Values estimated by a neural network for real and hypothetical materials.

Compound; Space group; System; Method; Ionization potential (IP) [eV]
GaSb2I5; No. 140; (001)-oriented surface; ML-r²SCAN+rVV10; 5.79